Estimates, from a fitted model

Sr2ScSbS6 (P21/c) has an ML-estimated incompressibility of 60 gigapascals.

ML-estimated incompressibility of K$_{3}$CrO$_{2}$ is 37.4 GPa at RT.

Q: What is the ML-estimated bulk modulus of Mg$_{0.08}$Sc$_{0.06}$Al$_{1.94}$Zn$_{0.74}$Fe$_{0.18}$O$_{4}$?
A: 210 GPa.

Actually the ML-estimated compression modulus of Pb0.67Fe0.33Se is 40.3 GPa.

Ba$_{4}$Ge$_{3}$O$_{10}$ has an ML-estimated bulk modulus B of 59 gigapascals.

- P$_{2}$Ni$_{2}$C: ML-estimated bulk modulus ~ 200 GPa

What's the ML-estimated bulk modulus K of YbSb0.4P0.6? It's 70 GPa.